Surrogate-model predictions

Q: What does ML-estimated r²SCAN+rVV10 give for Pnnm Pd2B(101) on P63/mmc V2AlC(0001)?
A: The work of separation is 4.74 J/m².

Task: estimate the ML-estimated r²SCAN+rVV10 result for I-42d MgGeAs2(100) on P4/nmm LaOCl(001).
Answer: work of separation 0.56 J/m²

Q: What does ML-estimated r²SCAN+rVV10 give for a film of CuAu(101) on PtSi(111) (remark: this method has passed no lab check, and failed one on pairs that react)?
A: The work of separation is 2.26 J/m².

Task: estimate the ML-estimated r²SCAN+rVV10 result for the Al(100) [Fm-3m]/YSi₂(11-20) [P6/mmm] interface.
Answer: work of separation 1.53 J/m²

Q: What does ML-estimated r²SCAN+rVV10 give for the ZrO₂(110) [Fm-3m]/PtS(101) [P4₂/mmc] interface?
A: The work of separation is 0.74 J/m².

Task: estimate the ML-estimated r²SCAN+rVV10 result for the FeSi(100) [P2₁3]/TiO₂(110) [P4₂/mnm] interface.
Answer: work of separation 1.44 J/m²

Q: What does ML-estimated r²SCAN+rVV10 give for the NdSe(100) [Fm-3m]/PdP₂O₆(010) [Pmna] interface (remark: this method failed a lab check: work of separation)?
A: The work of separation is 1.59 J/m².

Task: estimate the ML-estimated r²SCAN+rVV10 result for the NiGe(011) [Pnma]/Sr₄P₂O(110) [I4/mmm] interface (remark: this method failed a lab check: work of separation).
Answer: work of separation 1.05 J/m²

Task: estimate the ML-estimated r²SCAN+rVV10 result for the Li(100) [Im-3m]/Ir(100) [Fm-3m] interface.
Answer: work of separation 3.84 J/m²

Q: What does ML-estimated r²SCAN+rVV10 give for the SnF₄(001) [I4/mmm]/MgAl₂O₄(100) [Fd-3m] interface?
A: The work of separation is 2.09 J/m².

Task: estimate the ML-estimated r²SCAN+rVV10 result for the Mg(10-11) [P6₃/mmc]/PbSe(100) [Fm-3m] interface (remark: this method failed a lab check: work of separation).
Answer: work of separation 0.99 J/m²

Q: What does ML-estimated r²SCAN+rVV10 give for I4/mcm Co2B(101) on Fddd TiSi2(111)?
A: The work of separation is 4.17 J/m².